Estimated by a model fitted to DFT

estimated HSE06 predicts that Cu occupying one Ti site in the first coordination shell of one Mn atom in place of a host Ti atom in anatase TiO2 (remark: shallow levels aren't counted) has a +1/0 level relative to the VBM of 1.04 eV.

ML-HSE06 gives a N_i interstitial beside Ca substituting for Zr in zircon, ZrSiO4 (remark: shallow levels aren't counted) a location of ε(-1/-2) above the valence band edge of 3.58 eV.